Machine-learning estimates, not calculations

[estimated r²SCAN+rVV10] tetragonal trinickel phosphide (110) on cubic ScPd3(100): work of interfacial separation = 3.25 J m-2
[estimated r²SCAN+rVV10] cubic NiMnSb(110) on cubic ZrRu(110): work of interfacial separation = 3.39 J m-2
[estimated r²SCAN+rVV10] L12 NbRh3(110) on orthorhombic BaB2Se6(001) (remark: this method failed a lab check: work of separation): work of interfacial separation = 2.18 J m-2
[estimated r²SCAN+rVV10] P-421c Pd4S(110) on Pm-3m VTc(111): work of interfacial separation = 4.54 J m-2
[estimated r²SCAN+rVV10] Pnma TiSi(210) on Fm-3m LiCl(100) (remark: this method failed a lab check: work of separation): work of interfacial separation = 0.49 J m-2
[estimated r²SCAN+rVV10] cubic zinc selenide (110) on monoclinic hafnium trisulfide (001): work of interfacial separation = 0.2 J m-2
[estimated r²SCAN+rVV10] Fm-3m PbTe(111) on R-3m RbHoSe2(10-14): work of interfacial separation = 0.43 J m-2
[estimated r²SCAN+rVV10] C15 HfMo2(110) on cubic scandium dodecaboride (100): work of interfacial separation = 5.36 J m-2
[estimated r²SCAN+rVV10] La(001) on SrHfO3(001) (orthorhombic perovskite structure) (remark: this method failed a lab check: a work of adhesion's change between two substrates): work of separation (WoS) = 1.43 J m-2
[estimated r²SCAN+rVV10] β-BeO2H2(011) on rhombohedral KErTe2(10-11): work of interfacial separation = 0.51 J m-2
[estimated r²SCAN+rVV10] monoclinic tantalum diantimonide (20-1) on hcp erbium(10-10): work of interfacial separation = 2.54 J m-2
[estimated r²SCAN+rVV10] cubic silicon(110) on tetragonal RbAgO(110): work of interfacial separation = 0.81 J m-2
[estimated r²SCAN+rVV10] antiperovskite Ti3AlN(110) on cubic lutetium titanate (110) (remark: this method failed a lab check: work of separation): work of interfacial separation = 2.26 J m-2
[estimated r²SCAN+rVV10] cerium(111)/YB-terminated aluminium diboride-type yttrium diboride (11−21) interface (remark: this method has passed no lab check, and failed one on pairs that react): work of separation (WoS) = 2.71 J m-2
[estimated r²SCAN+rVV10] cubic NiMnSb(111) on cubic strontium oxide (100) (remark: this method failed a lab check: work of separation): work of interfacial separation = 1.43 J m-2
[estimated r²SCAN+rVV10] cubic trimolybdenum silicide (110) on orthorhombic palladium monogermanide (111): work of interfacial separation = 3.85 J m-2